# Estimates from a network trained on simulations for materials that may not exist (not first-principles results)

When Th10Cr3Fe3Sn8Rh6 in Cmm2 is calculated with ML-r²SCAN, the plasma frequency is 1.55 eV.

When Sc3ThGeSi7 in Pmm2 is calculated with ML-r²SCAN, the plasma frequency is 4.24 eV.

We ran ML-r²SCAN on Co3S4 in C2/m and found that its plasma energy in r2SCAN is 0.63 eV.

We ran ML-r²SCAN on Sc8Fe2Al in C2/m and found that its plasma frequency is 1.47 eV.

When Ba4Cu4NiAg3Sn8 in I-4m2 is calculated with ML-r²SCAN, the plasma frequency is 3.95 eV.

We ran ML-r²SCAN on Ti6NbFe2 in P-3m1 and found that its plasma frequency is 2.90 eV.

We ran ML-r²SCAN on FeNiAu in Imm2 and found that its plasma frequency is 6.23 eV.

When GdPtZn2Al in Imm2 is calculated with ML-r²SCAN, the plasma frequency is 5.22 eV.